# ML estimates for known or invented materials

## PbVO3(OH) (Pc)
ML-r²SCAN+rVV10 results
effective mass (holes): 2.20 m_0

## Mg5V4O15 (P-3m1)
ML-r²SCAN results
effective mass (holes): 4.4 m_0